Machine-learning estimates, not calculations

| compound | theory | remark | ideal work of separation [J m⁻²] |
|---|---|---|---|
| Ti5Se4(110) grown on LiTl(100) | estimated r2SCAN+rVV10 | - | 1.1 |
| Al3Sc(111) on MgB-ended MgB2(10−14) (aluminium diboride structure) | estimated r2SCAN+rVV10 | this method has passed no lab check, and failed one on pairs that react | 2.2 |
| YGe(001) grown on WS2(0001) | estimated r2SCAN+rVV10 | this method failed a lab check: work of separation | 0.76 |
| Dy(10-10) grown on FePt(001) | estimated r2SCAN+rVV10 | - | 3.8 |
| PdHg(110) grown on TaRuSb(110) | estimated r2SCAN+rVV10 | this method failed a lab check: work of separation | 2.45 |
| AlP(100) grown on SrTiO3(110) | estimated r2SCAN+rVV10 | - | 1.21 |
| P-3m1 MgO2H2(0001) on P63mc CdSe(0001)A | estimated r2SCAN+rVV10 | - | 0.28 |
| Fm-3m CoSi2(111) on Pm-3m AuZn(111) | estimated r2SCAN+rVV10 | - | 2.2 |
| MgAu(110) grown on RuAl(111) | estimated r2SCAN+rVV10 | - | 2.97 |
| Im-3m V(110) on Fm-3m SrCl2(111) | estimated r2SCAN+rVV10 | this method failed a lab check: work of separation | 0.74 |
| F-43m GaAs(110) on R-3 ZnSnF6(01-12) | estimated r2SCAN+rVV10 | - | 0.55 |
| NbRu(101) grown on ZnAs(010) | estimated r2SCAN+rVV10 | this method failed a lab check: work of separation | 2.66 |
| cubic TaN(100) grown on LuRh2(110) | estimated r2SCAN+rVV10 | - | 3.2 |
| PmPo(100) grown on BaZrO3(100) | estimated r2SCAN+rVV10 | this method failed a lab check: work of separation | 0.9 |
| Nb2AlC(0001) grown on TeO3(0001) | estimated r2SCAN+rVV10 | this method failed a lab check: work of separation | 6.97 |
| YNi2(111) grown on Y2C(0001) | estimated r2SCAN+rVV10 | - | 2.27 |
| TiW(100) [bcc (100)] grown on VP(10-10) | estimated r2SCAN+rVV10 | - | 4.22 |
| Mg(10-10) grown on TmTl(110) | estimated r2SCAN+rVV10 | - | 1.57 |
| YB2(10-11) grown on HfSi(110) | estimated r2SCAN+rVV10 | - | 2.67 |
| Y(0001) deposited on WO2(111) | estimated r2SCAN+rVV10 | this method has passed no lab check, and failed one on pairs that react | 2.78 |
| PrOBr(001) grown on PrBr3(10-11) | estimated r2SCAN+rVV10 | - | 0.27 |
| Al(100) grown on TiTc(111) | estimated r2SCAN+rVV10 | - | 4.88 |
| Pa-3 MgTe2(100) on I41/a CaMoO4(112) | estimated r2SCAN+rVV10 | - | 0.6 |
| HfB2(10-11) grown on Ga4GeO8(20-1) | estimated r2SCAN+rVV10 | this method failed a lab check: work of separation | 1.17 |
| Ca(111) deposited on rutile-structured SiO2(100) | estimated r2SCAN+rVV10 | this method failed a lab check: a work of adhesion's change between two substrates | 1.02 |
| Im-3m Nb(100) on P21/m TaS3(10-2) | estimated r2SCAN+rVV10 | - | 3.42 |
| HfIr3(100) grown on Ni3Sn4(001) | estimated r2SCAN+rVV10 | - | 4.68 |
| c-BN(110) grown on ZnSe2(110) | estimated r2SCAN+rVV10 | - | 0.5 |
| NbC(100) grown on TiTe2(0001) | estimated r2SCAN+rVV10 | - | 0.89 |
| Ga(010) deposited on ReO3(110) | estimated r2SCAN+rVV10 | this method has passed no lab check, and failed one on pairs that react | 0.97 |
| ZrN(100) grown on ZnF2(100) | estimated r2SCAN+rVV10 | this method failed a lab check: work of separation | 1.88 |
| ZrPtGe(001) grown on SmSF(001) | estimated r2SCAN+rVV10 | this method failed a lab check: work of separation | 1.41 |